Sn(100)/BaO-terminated BaSnO$_{3}$(001) was studied in ML-r²SCAN+rVV10 with HSE06 band edges, where its E$_{c}$ − E$_{F}$ at the interface equals -0.44 eV.
Y$_{3}$RuGa (Fmmm) was studied in ML-r²SCAN, where its predicted VBM–CBM gap equals 0.00 eV.
Sb$_{8}$In$_{3}$IrTa$_{4}$O$_{27}$S (P1) was studied in ML-HSE06, where its predicted VBM–CBM gap equals 1.96 eV.
CrV$_{2}$Te$_{6}$ (C2/m) was studied in ML-r²SCAN+rVV10, where its predicted VBM–CBM gap equals 0.00 eV.
Within ML-r²SCAN+rVV10 with HSE06 band edges, a film of orthorhombic RuP$_{2}$(010) on pyroxene-type BiGaO$_{3}$(001) is found to have a VBO (film relative to the substrate) of 1.24 eV.
Within ML-r²SCAN+rVV10 with HSE06 band edges, the zinc vacancy in ordered Cd$_{0.5}$Zn$_{0.5}$S (P3m1) (remark: further charges may be stable) is found to have a (0/-1) acceptor level above the valence band of 0.85 eV.
Rb$_{2}$CeNp$_{2}$S$_{6}$ (C2/m) was studied in ML-HSE06, where its predicted VBM–CBM gap equals 0.42 eV.
InAs0.3125P0.6875/Sn on InP(001) was studied in ML-HSE06 + SOC (remark: this method failed a lab check), where its VBO (first layer relative to the second layer) equals -0.69 eV.
R-3m Bi2GeTe4(0001) on Fd-3m Gd2Ti2O7(100) was studied in ML-r²SCAN+rVV10 with HSE06 band edges (remark: 4f levels left out), where its VBO (film relative to the substrate) equals 2.04 eV.
Lu$_{0.7}$La$_{0.3}$O$_{0.91}$N$_{0.39}$ on GaN was studied in ML-r²SCAN with hybrid band edges (remark: a learned potential made the glass; this method failed a lab check), where its CBO (insulator relative to the semiconductor) equals 0.86 eV.
Within ML-r²SCAN, a (11-20)-oriented SrGaGeH surface (P3m1) is found to have an ionization potential (IP) of 3.96 eV.
Within ML-r²SCAN+rVV10 with HSE06 band edges, monolayer PbI$_{2}$ in contact with PdBi$_{2}$ (remark: this method failed a lab check) is found to have an E$_{c}$ − E$_{F}$ at the interface of -0.31 eV.